ML-r2SCAN+rVV10 gives lanthanum silver chloride (LaAg₃Cl₆) (R3̄, No. 148) a valence-band hole effective mass of 4.4 m_e. ML-r2SCAN+rVV10 predicts that R3c BiFeO3(11-20) on P-3m1 Ge2Sb2Te5(0001) (remark: this method failed a lab check) has a work of separation W_sep of 0.39 J m-2. ML-r2SCAN meta-GGA gives a (1 0 0) slab of NaCa₂BN₂ClF₃ (Pnma, No. 62) (from the bulk band edges) a valence band maximum below the vacuum level of 5.33 eV. ML-HSE06 hybrid DFT gives interstitial O in HfTiO4 (P-1) (remark: further charges may be stable) a (+/0) level relative to the valence band maximum of 1.17 eV. ML-r2SCAN+rVV10 with HSE06 band edges gives antisite S on the Nb sublattice in silver niobium sulfide (Ag₃NbS₄) (Pmn2₁, No. 31) (in the growth environment that most promotes this defect) (remark: further charges may be stable) a formation energy (EF = Eg/2) of 1.84 eV. ML-r2SCAN meta-GGA predicts that a Tl₃Pt/amorphous alumina gate stack (remark: a learned potential made the glass; this method failed a lab check) has an effective workfunction Φ_eff of 3.81 eV. ML-r2SCAN meta-GGA predicts that the interchange of one Ta atom and one Hf atom in hafnium tantalum nitride (HfTa₅N₆) (P6̄2m, No. 189) (charge: 0) has a formation energy of a close antisite pair of 0.08 eV. ML-r2SCAN+rVV10 with HSE06 band edges predicts that indium(101) in contact with corundum-type alumina(112̄0) has a Schottky barrier to the conduction band of 2.76 eV.